1. monolayer BiOBr contacted by PtTe: ML-r2SCAN+rVV10 ideal work of separation (unrelaxed) 0.24 J m⁻²
2. Mg6TiO8 (Fm-3m, No. 225), substitutional P impurity at the O site, at the defect's most favorable μ limit: ML-r2SCAN with HSE06 band edges (remark: further charges may be stable) formation energy with the Fermi level at midgap 3.96 eV
3. Er5Co2Te2 (Cmcm), (023) surface: ML-r²SCAN DFT-r2SCAN adsorption energy of atomic hydrogen -1.01 eV
4. MnCoIr(131) surface (Fmmm, No. 69): ML-RPBE energy of nitrogen adsorption with the revised Perdew–Burke–Ernzerhof (RPBE) functional -0.46 eV
5. Ag4CdFe2SnO8(130) surface (C2/m, No. 12): ML-r²SCAN γ_surf 0.77 J m⁻²
6. HfAl3/SiGe(001) stack: ML-r²SCAN specific interface energy γi 1.07 J m⁻²
7. Co(0001) on top of TiN(110): ML-r2SCAN+rVV10 (remark: this method failed a lab check) interface separation energy 3.44 J m⁻²
8. niobium(IV) selenide (NbSe2) (P6_3/mmc, No. 194), (0001) face: ML-RPBE energy of hydrogen adsorption with the revised Perdew–Burke–Ernzerhof (RPBE) functional 0.32 eV